| Compound | Space group | Theory | Remark | Predicted band gap [eV] |
|---|---|---|---|---|
| TbTe2 | P4/nmm | ML-hybrid DFT (HSE06) | 4f levels left out | 0.00 |
| Li2PtF6 | P-31m | ML-hybrid DFT (HSE06) | - | 4.89 |
| ZnTi2S4F2 | C2 | ML-hybrid DFT (HSE06) | - | 1.31 |
| Sr3InAs3 | Cmce | ML-DD-RSH-CAM with spin-orbit coupling | - | 1.39 |
| RbInMo2O8 | Pnma | ML-hybrid DFT (HSE06) | - | 5.41 |
| Cs3NaHg2F9 | P-3m1 | ML-hybrid DFT (HSE06) | - | 0.00 |
| Li4IrO4 | P-1 | ML-GW (G₀W₀@r2SCAN) | - | 2.13 |
| Rb4SnBr6 | R-3c | ML-hybrid DFT (HSE06) | - | 4.06 |
| Mg2PdO4 | P21/m | ML-hybrid DFT (HSE06) | - | 2.71 |
| Sm2CuSb3O | Pnma | ML-hybrid DFT (HSE06) | 4f levels left out | 0.00 |
| TePoO4 | I-42m | ML-hybrid DFT (HSE06) | - | 2.98 |
| Ba2ScInTe5 | Cmc21 | ML-hybrid DFT (HSE06) | - | 1.43 |